A fitted model's guesses for materials that may not exist (not calculations)

Formula & Space group & Method & Result \\
\hline
BaAg2Al2 & I4/mmm, #139 & ML-DFT (r2SCAN) & solar-weighted absorptance of an optically thick sample 33.8 % \\
LuCu2ScO2Se2 & P4mm, #99 & ML-r2SCAN shifted to the HSE06 gap & ideal solar cell efficiency η (thickness L = 0.5 μm, direct absorption) 14.5 % \\
Cd2OSe & Cmc21, #36 & ML-DFT (r2SCAN) & Fröhlich coupling constant α for holes 1.29 \\
Cs2NaRuF6 & Fm-3m, #225 & ML-DFT (r2SCAN) & Poisson ratio 0.279 \\